Estimates, from a fitted model

# ML-estimated bandgap [eV]; ML-estimated volume per atom [Å³]; ML-estimated formation enthalpy [eV/atom]; ML-estimated Debye characteristic temperature [K]
Na$_{1.25}$Bi$_{7.25}$Pb$_{3.2}$Ca$_{0.3}$Se$_{15}$ = 0.51 28.1 -0.46 169
thallium iron oxide (TlFeO2) = 2.2 15.91 -1.31 245
NbAgS$_2$O$_7$ = 3.0 13.74 -1.63 326
Cu$_2$Hg$_7$As$_4$PtI$_{10}$ = 1.3 32.0 -0.25 120
RbZn$_2$BiCl$_2$O$_3$ = 4.0 21.9 -1.64 206
Zn$_{0.09}$Be$_{2.91}$N$_2$ = 3.9 7.01 -1.22 1220
SeCdO$_4$ = 4.1 13.36 -1.09 308
In$_{0.9}$Y$_{0.1}$O$_6$SbSr$_2$ = 4.1 13.34 -2.57 458